AsCaCdH (space group R$\bar{3}$m, No. 166)
functional: ML-DFT (r2SCAN)
hole mass (in the ab plane): 0.37 m_e

CdZn3Te4 (space group R3m)
functional: ML-r²SCAN+rVV10
hole mass (in the ab plane): 0.46 m_e

Mn$_{2}$O$_{6}$Zr (space group P4$_{2}$/mnm, No. 136)
functional: ML-DFT (r2SCAN)
hole mass (in the ab plane): 1.99 m_e

MgLaAuO4 (space group I4mm)
functional: ML-DFT (r2SCAN)
hole mass (in the ab plane): 1.13 m_e

Al$_{2}$As$_{3}$Ga (space group I$\bar{4}$m2, No. 119)
functional: ML-r²SCAN+rVV10
hole mass (in the ab plane): 0.45 m_e

As$_{4}$MnSSe$_{6}$ (space group P6$_{3}$mc, No. 186)
functional: ML-DFT (r2SCAN)
hole mass (in the ab plane): 1.22 m_e

SnCl2 (space group P-3m1)
functional: ML-r²SCAN+rVV10
hole mass (in the ab plane): 1.85 m_e

YCrUO6 (space group P-31c)
functional: ML-r²SCAN+U
hole mass (in the ab plane): 6.2 m_e

Ag$_{3}$F$_{19}$Ga$_{3}$RbSr$_{3}$ (space group R3, No. 146)
functional: ML-DFT (r2SCAN)
hole mass (in the ab plane): 30.1 m_e

La10NiSn7O30 (space group P3)
functional: ML-DFT (r2SCAN)
hole mass (in the ab plane): 6.0 m_e

Rb3AcU2O9 (space group P-3m1)
functional: ML-DFT (r2SCAN)
hole mass (in the ab plane): 1.88 m_e

Cs3Ag2Br2Cl3 (space group I4/mmm)
functional: ML-r²SCAN+rVV10
hole mass (in the ab plane): 0.74 m_e

Cs3AcV2S8 (space group P-3m1)
functional: ML-DFT (r2SCAN)
hole mass (in the ab plane): 2.00 m_e

ordered Cs$_{0.5}$Na$_{0.5}$SeH (space group I4/m, No. 87)
functional: ML-DFT (r2SCAN)
hole mass (in the ab plane): 1.98 m_e

CuO$_{6}$PV (space group P3m1, No. 156)
functional: ML-DFT (r2SCAN)
hole mass (in the ab plane): 5.2 m_e

K6Fe4Br4Cl5F5 (space group P-4)
functional: ML-r²SCAN+U+rVV10
hole mass (in the ab plane): 34 m_e

AcCuP$_{2}$Zn (space group P3m1, No. 156)
functional: ML-DFT (r2SCAN)
hole mass (in the ab plane): 0.306 m_e

AgCaF$_{6}$Y (space group P4$_{2}$nm, No. 102)
functional: ML-DFT (r2SCAN)
hole mass (in the ab plane): 8.4 m_e

Ac$_{2}$Cl$_{2}$Ge (space group P$\bar{3}$m1, No. 164)
functional: ML-r²SCAN+rVV10
hole mass (in the ab plane): 1.29 m_e

AuLa$_{3}$Se$_{7}$Sr (space group P6$_{3}$, No. 173)
functional: ML-r²SCAN+rVV10
hole mass (in the ab plane): 1.51 m_e

K$_{3}$LaO$_{8}$V$_{2}$ (space group P$\bar{3}$m1, No. 164)
functional: ML-DFT (r2SCAN)
hole mass (in the ab plane): 6.0 m_e

NaO$_{4}$RbSe (space group I$\bar{4}$, No. 82)
functional: ML-DFT (r2SCAN)
hole mass (in the ab plane): 16.0 m_e

Ca$_{2}$PbS$_{3}$ (space group P$\bar{3}$m1, No. 164)
functional: ML-DFT (r2SCAN)
hole mass (in the ab plane): 0.68 m_e

Zn3BeS4 (space group P3m1)
functional: ML-DFT (r2SCAN)
hole mass (in the ab plane): 0.70 m_e